# Learned estimates of DFT results

| formula | space group | method | static dielectric constant κ |
|---|---|---|---|
| tetragonal BiF4K | #123 | ML-r2SCAN | 19.8 |
| tetragonal BeGeSb3Tc | #122 | ML-HSEsol | 27.2 |